{"compound": "CdMg₃Te₄", "space_group": "Cm, No. 8", "system": "Li dopant on a Cd site (Li_Cd), growth conditions most conducive to defect formation", "method": "ML-r2SCAN+rVV10 with HSE06 band edges", "remark": "further charges may be stable", "ΔEf(q = +1) with the Fermi energy at the VBM [eV]": 1.14}
{"compound": "Ga₂GeLi₂S₂Se₄", "space_group": "P3̄c1, No. 165", "system": "N dopant on a Ge site (N_Ge), growth conditions most conducive to defect formation", "method": "ML-r2SCAN with HSE06 band edges", "remark": "further charges may be stable", "ΔEf(q = +1) with the Fermi energy at the VBM [eV]": 2.53}
{"compound": "Al₂GaN₃", "space_group": "Cm, No. 8", "system": "S dopant on a N site (S_N), growth conditions most conducive to defect formation", "method": "ML-r2SCAN with HSE06 band edges", "remark": "further charges may be stable", "ΔEf(q = +1) with the Fermi energy at the VBM [eV]": -0.79}
{"compound": "Al₄BaO₇", "space_group": "Pmn2₁, No. 31", "system": "Mn dopant on an Al site (Mn_Al), growth conditions most conducive to defect formation", "method": "ML-r2SCAN with HSE06 band edges", "remark": "further charges may be stable", "ΔEf(q = +1) with the Fermi energy at the VBM [eV]": -1.55}